Properties predicted by machine learning for materials that may not exist:

A neutral Ag monovacancy (VAg) in K2AgP (space group P6_3/mmc) (Ag-rich) was studied in ML-r2SCAN, where its formation energy equals 0.77 eV.
Within ML-r2SCAN, Ba2MgCaPt (space group P4mm) is found to have a predicted band gap of 0.00 eV.
Within ML-HSE06, Mg2GaSiO5 (space group R-3m) is found to have an electronic permittivity of 3.15.
the interface of HgZnSe (Hg fraction 0.3125) with Zn0.625Cd0.3125Mg0.0625Se on a (001) GaAs substrate was studied in ML-HSE06 + spin-orbit coupling (remark: this method failed a lab check), where its electron barrier from the first layer into the second equals 0.46 eV.
Within ML-RPBE, a (21-34)-oriented Ti4Ag3Bi7O20 surface (space group R-3) is found to have an adsorption energy of CO by RPBE of -0.53 eV.
Sr15CaHf16O48 (space group I-42m) was studied in ML-HSE06, where its predicted band gap equals 5.78 eV.
TiOS (space group P213) was studied in ML-r2SCAN+rVV10, where its shear modulus equals 65 GPa.
SrHf3N4 (space group Pm-3m) was studied in ML-r2SCAN, where its bulk modulus equals 227 GPa.
Within ML-HSE06, F on S's site in NbS3 (space group P-1) (remark: further charges may be stable) is found to have a transition level above valence band (+1/0) of 0.33 eV.
Within ML-r2SCAN, YNb2Ir2 (space group I4/mmm) is found to have a bulk modulus of 174 GPa.
Cd3Al2Si3O12 (space group Ia-3d) was studied in ML-r2SCAN+rVV10, where its shear modulus equals 93 GPa.
RuAl (110)/Y2Si2O7 (111) was studied in ML-r2SCAN+rVV10 with HSE06 band edges, where its electron barrier equals 2.41 eV.
Within ML-PBEsol, a (10-12)-oriented Zr6Sn10Pt3 surface (space group P-6m2) is found to have a surface energy of 1.10 J/m2.
Within ML-r2SCAN+U, Li5CrCl8 (space group Cmmm) is found to have a hole mass of 3.9 m_e.
single-layer HfS2/Ni (111) was studied in ML-r2SCAN+rVV10, where its unrelaxed work of separation equals 1.34 J/m².
Within ML-r2SCAN, a neutral N monovacancy (VN) in NaMg2Sc18C4N2 (space group P-3m1) (N-rich) is found to have a formation energy of 4.54 eV.